Surrogate-model predictions

We ran ML-predicted r2SCAN+rVV10 on a film of hexagonal close-packed Os(10-11) on tetragonal MoO2(001) and found that its W_sep is 3.2 J m-2.
When a Sb(0001) coating on NbN(110) (rock salt structure) is calculated with ML-predicted r2SCAN+rVV10 (remark: this method has passed no lab check, and failed one on pairs that react), the W_sep is 1.3 J m-2.